Q: What does ML-r2SCAN+rVV10 give for Sr6Pd2Si (space group Fmmm)?
A: The localised surface plasmon Q factor (−ε_1/ε_2) for 633 nm light is 0.55.

Q: What does ML-r²SCAN give for Ni2RhCu8 (space group Imm2)?
A: The localised surface plasmon Q factor (−ε_1/ε_2) for 633 nm light is 0.50.

Q: What does ML-r²SCAN give for CuAu5Al (space group Cmcm)?
A: The localised surface plasmon Q factor (−ε_1/ε_2) for 633 nm light is 0.93.

Task: estimate the ML-r²SCAN result for V2OsGa5 (space group I4/mmm).
Answer: localised surface plasmon Q factor (−ε_1/ε_2) for 633 nm light 0.04

Task: estimate the ML-r²SCAN result for Mg3WPt2 (space group Pmc2_1).
Answer: localised surface plasmon Q factor (−ε_1/ε_2) for 633 nm light 0.24

Task: estimate the ML-r²SCAN result for Ba3Ca6Zn13Cu12Rh7 (space group Cmmm).
Answer: localised surface plasmon Q factor (−ε_1/ε_2) for 633 nm light 0.50

Task: estimate the ML-r²SCAN result for CoRh4Ir4 (space group I4/mmm).
Answer: localised surface plasmon Q factor (−ε_1/ε_2) for 633 nm light 0.78

Task: estimate the ML-r²SCAN result for Sr3Al2 (space group C2/c).
Answer: localised surface plasmon Q factor (−ε_1/ε_2) for 633 nm light 0.41